Values estimated by a neural network for materials that may not exist:

LaZn4 on AlN(0001) was studied in ML-r2SCAN, where its interfacial energy γ equals 1.67 J/m^2.
Within ML-r2SCAN, Ta₆Nb₅Ir in I4̄m2 is found to have a shear modulus μ of 62 GPa.
a-ZrO₂ covered by crystalline MoWC₂, with 4.5 O/nm² at the interface was studied in ML-r2SCAN (remark: a learned potential made the glass), where its unrelaxed W_ad equals 3.15 J/m^2.
the LaAgF₄ (112̄0) surface in P3 was studied in ML-r2SCAN, where its surface energy per unit area equals 0.60 J/m^2.
Within ML-r2SCAN with HSE06 band edges, C at the P position in ZnGeAsP in Cc (remark: further charges may be stable) is found to have an ε(0/−1) − E_v of 0.01 eV.
Si(001) contacted by TiSb₂, with interfacial Sn was studied in ML-r2SCAN with HSE06 band edges (remark: this method failed a lab check), where its electron Schottky barrier equals 0.40 eV.
Within ML-DD-r2SCANH with spin-orbit coupling, Y₃MoO₆ in R3̄ is found to have an estimated bandgap of 3.95 eV.
Within ML-r2SCAN with HSE06 band edges, InGaP₂(110) contacted by Hf₅Si₃ (remark: this method failed a lab check) is found to have an electron Schottky barrier of 0.77 eV.